These calculated values have been blurred a little, so none is exact.

For the ΔE_seg (bulk Si → interface) for Te in place of Ge or Si at the interface of Si on Si0.75Ge0.25(001) (0.83×10¹⁴ per cm²) (remark: the alloy is an ordered stand-in), the approximate r2SCAN meta-GGA value is -0.03 eV.
At the approximate HSE06 hybrid DFT level, the interfacial segregation energy relative to bulk Al0.25Ga0.75N for Al0.25Ga0.75N on GaN(0001) with Cu incorporated interstitially at the interface (2.85×10¹⁴ per cm²) is 0.01 eV.
Modelling Si in place of Al or Ga at the interface of AlN on GaN(0001) (0.71×10¹⁴ per cm²) with approximate r2SCAN meta-GGA, one finds that the interfacial segregation energy relative to bulk AlN is -0.2 eV.
What does approximate r2SCAN meta-GGA give for the interfacial segregation energy relative to bulk Si0.5Ge0.5 of the Si0.5Ge0.5/Si(111) heterostructure with an interfacial Ge or Si atom replaced by Bi (1.95×10¹⁴ per cm²) (remark: the alloy is an ordered stand-in)? -0.1 eV.
Applied to the Si0.75Ge0.25/Si(001) heterostructure with an interfacial Ge or Si atom replaced by Zn (1.69×10¹⁴ per cm²) (remark: the alloy is an ordered stand-in), approximate HSE06 hybrid DFT gives the interfacial segregation energy relative to bulk Si0.75Ge0.25 as 0.01 eV.
Note that the approximate r2SCAN meta-GGA interfacial segregation energy relative to bulk InP for Mg in place of Al or In at the interface of In0.5Al0.5As on InP(001) (1.43×10¹⁴ per cm²) is -0.1 eV.
Approximate r2SCAN meta-GGA interfacial segregation energy relative to bulk Si0.5Ge0.5 for the Si0.5Ge0.5/Si(111) heterostructure with an interfacial Ge or Si atom replaced by Ga (0.65×10¹⁴ per cm²) (remark: the alloy is an ordered stand-in): 0.10 eV.
[approximate HSE06 hybrid DFT] The interfacial segregation energy relative to bulk GaN for As incorporated on the N sublattice at the Al0.25Ga0.75N-on-GaN(0001) interface (2.85×10¹⁴ per cm²) is 0.0 eV.
Within the approximate r2SCAN meta-GGA approximation, the interfacial segregation energy relative to bulk Si0.5Ge0.5 for Be in place of Ge or Si at the interface of Si0.5Ge0.5 on Si(110) (0.6×10¹⁴ per cm²) (remark: the alloy is an ordered stand-in) takes the value about 0.04 eV.
With approximate HSE06 hybrid DFT, the interfacial segregation energy relative to bulk Si0.75Ge0.25 for the Si0.75Ge0.25/Si(110) heterostructure with an interfacial Ge or Si atom replaced by Al (1.19×10¹⁴ per cm²) (remark: the alloy is an ordered stand-in) is about 0.0 eV.
Property: interfacial segregation energy relative to bulk Al0.5Ga0.5As; system: a substitutional In impurity (Al or Ga site) at the Al0.5Ga0.5As/GaAs(001) interface (1.56×10¹⁴ per cm²); approximate r2SCAN meta-GGA value: -0.03 eV.
In the case of Sn in place of Ge or Si at the interface of Si0.75Ge0.25 on Si(110) (1.19×10¹⁴ per cm²) (remark: the alloy is an ordered stand-in), the ΔE_seg (bulk Si → interface) from approximate r2SCAN meta-GGA is about 0.04 eV.
